# Surrogate-model predictions for known or invented materials

We ran ML-DFT-r2SCAN on largely disordered ScSr on amorphous Al2O3 (remark: a learned potential made the glass; this method failed a lab check) and found that its effective work function of the metal on the dielectric is 3.14 eV.
When SrYAgTe$_2$O (Cmcm) is calculated with ML-DFT-r2SCAN, the total (electronic + ionic) dielectric constant is 18.0.
When a dilute Sn solute in carbon (C) (P6$_3$/mmc) is calculated with ML-r²SCAN+rVV10, the E$_{sol}$ relative to the pure solute element is 7.28 eV.
When Cu2MgSiTe4 (I-42m) is calculated with ML-DFT-r2SCAN, the hole effective mass m$_h$* is 0.54 m_e.
When a (100) slab of Cs$_2$Tb$_2$Ti$_2$GeTe$_5$O$_{17}$ (P2$_1$/c) (from the bulk band edges) is calculated with ML-DFT-r2SCAN (remark: 4f levels left out), the ionisation energy is 4.40 eV.
We ran ML-r²SCAN+rVV10 on amorphous Al77La11Y7Hf5 oxynitride with 48% N (remark: a learned potential made the glass) and found that its modulus of elasticity is 157 GPa.
When amorphous Ge16Ga23S59Te2 is calculated with ML-r²SCAN+D3 (remark: a learned potential made the glass), the estimated electronic band gap ignoring tail states is 2.16 eV.
When antisite Te on the Zn sublattice in ordered ZnTe$_{0.25}$S$_{0.75}$ (P-43m) is calculated with ML-r²SCAN+rVV10 with HSE06 band edges (remark: further charges may be stable), the acceptor ionization energy (0/−1) is 1.72 eV.